melt-quenched amorphous La₀.₅₅Zr₀.₄₅O₁.₇₂ by ML-r2SCAN+rVV10 (remark: a learned potential made the glass) -> formation energy per atom -3.73 eV/atom
Ba5SrLa4Sn4O20 (P-1), F on O's site, in the growth that favours it most by ML-r2SCAN with HSE06 band edges (remark: further charges may be stable) -> formation energy with the Fermi level at midgap 0.24 eV
CoPt on top of SiGe(100) by ML-r2SCAN with HSE06 band edges (remark: this method failed a lab check) -> E_c − E_F at the interface 0.78 eV
BeSrGe (P63/mmc, No. 194), (10-10) surface plane by an ML model of the study of adsorption in HSE06 (starting from r2SCAN's structures) -> ΔE_ads(NH3) at the HSE06 level -0.92 eV
tetragonal CoPt(101) with an orthorhombic SrZnO2(001) overlayer by ML-r2SCAN+rVV10 (remark: this method failed a lab check) -> W_sep 2.00 J/m²
Tl3Ba5O (P4/nmm, No. 129), (110) surface plane by ML-r²SCAN -> work function φ 2.51 eV
interface of Ge with Ge0.28125Si0.71875 on AlAs0.625P0.375(001) by ML-HSE06 with spin–orbit coupling (remark: this method failed a lab check) -> conduction-band edge of Si0.71875Ge0.28125 above that of Ge -0.46 eV
SrSeO3 (P21/m), N on O's site by ML-HSE06 (remark: further charges may be stable) -> (0/−) CTL above the VBM 2.08 eV
InZn3P7 (C2/m, No. 12) by ML-r²SCAN -> high-frequency dielectric constant 11.2
orthorhombic Ca2SnO4(010) with a hexagonal Zr(10-10) overlayer, lattice match 4 by ML-r2SCAN+rVV10 (remark: this method failed a lab check) -> W_sep 4.44 J/m²
N4H8Cl2GeO2 (C2/c) by ML-r2SCAN and r2SCAN+rVV10 -> static dielectric constant κ 5.42
Zn5Pd4Ca2 (Amm2, No. 38) by ML-r²SCAN -> plasma energy 4.38 eV
melt-quenched amorphous Zn0.35Sn0.3Al0.25Ga0.1O1.475 by ML-r2SCAN+rVV10 (remark: a learned potential made the glass) -> formation energy per atom -2.09 eV/atom
PbLu on amorphous ZrO2 by ML-r²SCAN (remark: a learned potential made the glass; this method failed a lab check) -> effective work function (EWF) 3.52 eV
GaHg2SbN4 (P-3m1, No. 164) by ML-HSE06 -> predicted bandgap 0.51 eV
In3Sc6Li3Se16 (Imm2, No. 44) by ML-r2SCAN+rVV10 -> effective mass of a hole (m*_h) 1.18 m_0
Co3Fe/HfSiO4 stack by ML-r²SCAN (remark: a learned potential made the glass) -> unrelaxed work of separation 1.26 J/m²
ZnIn4P4S (R3m), (11-20) surface by ML-r2SCAN+rVV10 -> ionization potential 5.44 eV
Si0.6In0.4O1.54N0.17/GaN insulator-semiconductor interface by ML-r2SCAN with hybrid band edges (remark: a learned potential made the glass; this method failed a lab check) -> electron barrier height 0.68 eV
Pmc21 AlInN2(010) [wurtzite (10-10)] on P42/m PdS(001), fit 3 by ML-r2SCAN+rVV10 with HSE06 band edges -> valence-band edge of AlInN2 above that of PdS -0.50 eV
Pt3Sn(111) on LaPO4(001) (monazite structure) by ML-r2SCAN+rVV10 with HSE06 band edges -> E_c − E_F at the interface 3.88 eV
AlInPt4Mg2 (P-3m1, No. 164) by ML-r²SCAN -> plasma energy 5.95 eV
CrLaSi (Pnma, No. 62) by ML-r²SCAN -> shear modulus of elasticity 42.6 GPa
CoSnF7 (P-1) by ML-HSE06 -> predicted bandgap 3.96 eV
amorphous Si52Sr39Ta9 oxynitride with 34% N by ML-HSE06 (remark: a learned potential made the glass) -> predicted band gap including tail states 3.94 eV
Hf3Si/HfO2 stack by ML-r²SCAN (remark: a learned potential made the glass; this method failed a lab check) -> effective work function (EWF) 3.50 eV
Fe4Ga9Sr9Ge10 (R-3m, No. 166), (0001) surface plane by ML-r²SCAN -> surface energy per unit area 0.78 J/m²
fcc Cu(100)/orthorhombic BaSiN2(010) interface by ML-r2SCAN+rVV10 with HSE06 band edges (remark: this method failed a lab check) -> E_c − E_F at the interface 3.75 eV
Sc5As4Te (Immm, No. 71) by ML-r2SCAN+rVV10 -> plasma energy 3.19 eV
amorphous As29Sb20Se51 by ML-r2SCAN+rVV10 (remark: a learned potential made the glass) -> Young's modulus 17.8 GPa
P-6m2 WN(0001) on P-3m1 TiSe2(0001) by ML-r2SCAN+rVV10 (remark: this method failed a lab check) -> W_sep 2.11 J/m²
melt-quenched amorphous SiYScOxNy (Si:Y:Sc = 45:31:24, O:N = 62:38) by ML-r²SCAN (remark: a learned potential made the glass) -> formation energy per atom -2.63 eV/atom